Predictions of a model fitted to DFT (not first-principles results).

[ML-r²SCAN] La3Mg4GaAsP3 (F-43m): bulk modulus = 62 GPa